Approximate values: calculated results with some random noise added.

Question: For the Zr–vacancy complex (Zr<sub>Ga</sub>–V<sub>O</sub>) in beta-Ga<sub>2</sub>O<sub>3</sub> (C2/m, monoclinic), what is the binding energy E<sub>b</sub> (> 0 is attractive) for neutral pair from neutral constituents in approximate HSE06? Answer: about -0.1 eV.
For a system consisting of the Be–Ga complex (Be<sub>Al</sub>–Ga<sub>Al</sub>) in w-AlN, the approximate HSE06 binding energy E<sub>b</sub> (> 0 is attractive) for neutral pair from neutral constituents is about 0.04 eV.
With approximate HSE06, the binding energy E<sub>b</sub> (> 0 is attractive) for neutral pair from neutral constituents for the F–Nb complex (F<sub>O</sub>–Nb<sub>Zr</sub>) in m-ZrO<sub>2</sub> is about 0.7 eV.
What does approximate HSE06 give for the binding energy E<sub>b</sub> (> 0 is attractive) for neutral pair from neutral constituents of C on O's site next to Ga on Al's site in alpha-Al2O3 (R-3c)? 0.20 eV.
Note that the approximate HSE06 binding energy E<sub>b</sub> (> 0 is attractive) for neutral pair from neutral constituents for the In–Si complex (In<sub>Zn</sub>–Si<sub>Zn</sub>) in wurtzite ZnO (P6<sub>3</sub>mc, hexagonal) is -0.51 eV.
For the Ca–F complex (Ca<sub>Zr</sub>–F<sub>i</sub>) in monoclinic ZrO<sub>2</sub> (remark: Ca_Zr–F_i(-1) can rearrange into a lower defect; the host may rearrange around Ca_Zr–F_i(-1); Ca_Zr–F_i can rearrange into a lower defect; the host may rearrange around Ca_Zr(0); the host may rearrange around F_i(0); F_i can rearrange into a lower defect), the binding energy E<sub>b</sub> (> 0 is attractive) for neutral pair from neutral constituents at the approximate HSE06 level of theory is 0.02 eV.
The approximate HSE06 data give the binding energy E<sub>b</sub> (> 0 is attractive) for neutral pair from neutral constituents for As on Si's site next to interstitial O in 4H-SiC (P63mc) as about 0.2 eV.
The short answer is that the approximate HSE06 binding energy E<sub>b</sub> (> 0 is attractive) for neutral pair from neutral constituents for the Hf–Mg complex (Hf<sub>Al</sub>–Mg<sub>Al</sub>) in theta-Al<sub>2</sub>O<sub>3</sub> (C2/m, monoclinic) is about 5.98 eV.
